Machine-learning estimates, not calculations

Q: What does ML-estimated r²SCAN+rVV10 give for Pnma NiGe(101) on P63/mcm Hf5Al3N(10-10)?
A: The W_sep is 3.37 J/m^2.

Task: estimate the ML-estimated r²SCAN+rVV10 result for P63/mmc AlTi4N3(0001) on Ibam Ti6Ge5(010).
Answer: W_sep 4.37 J/m^2